Approximate values from a learned model for materials that may not exist (not simulated directly).

[ML-r²SCAN] triclinic BiInLu2La6O15 (P-1, no. 2): electron DOS effective mass = 3.6 m_e
[ML-r²SCAN] AgBSeS (Cc): electron DOS effective mass = 0.49 m_e